Crystal & Symmetry & System & Method & Remark & Result \\
\hline
amorphous Si57Ni25P13C5 & - & - & ML-r2SCAN meta-GGA & a learned potential made the glass & gravimetric density 4.30 g cm⁻³ \\
Bi1 K2 La1 S4 & P2/m & (001) surface & ML-r²SCAN+rVV10 & - & surface energy γ 0.50 J/m2 \\